Values estimated by a neural network for known or invented materials.

[ML-r2SCAN meta-GGA] Ni2GaSe3 (space group Cc), (33-1) surface plane: Ead of F using r²SCAN = -0.13 eV
[ML-r2SCAN meta-GGA] Fe–Co–Mo–B amorphous alloy (55 at.% Fe, 18 at.% Co, 10 at.% Mo and 17 at.% B) (remark: a learned potential made the glass): formation energy E_f = 0.08 eV/atom
[ML-r²SCAN+rVV10 with HSE06 band edges] Tl(0001) on CaZrO3(001) (orthorhombic perovskite structure): n-type Schottky barrier height = 1.81 eV
[ML-r²SCAN+rVV10] orthorhombic perovskite-type NaTaO3(001) with a Re(0001) overlayer (remark: this method failed a lab check): ideal work of separation (W_sep) = 1.41 J/m2
[ML-r2SCAN meta-GGA] Y3TiPd12 (space group Im-3m), (321) surface plane: vacuum work function = 4.08 eV
[ML-r2SCAN meta-GGA] LaSc (space group Fm-3m): intraband plasma frequency = 3.87 eV
[ML-r²SCAN with HSE06 band edges] Mg2V2O7 (space group P21/c), substitutional Tb impurity at the Mg site (remark: further charges may be stable; 4f levels left out): E(0/1-) - E_VBM = 4.41 eV
[ML-r²SCAN with hybrid band edges] Si0.7Zr0.3O1.45N0.36/4H-SiC stack (remark: a learned potential made the glass; this method failed a lab check): ΔEc (Si0.7Zr0.3O1.45N0.36 relative to 4H-SiC) = 1.54 eV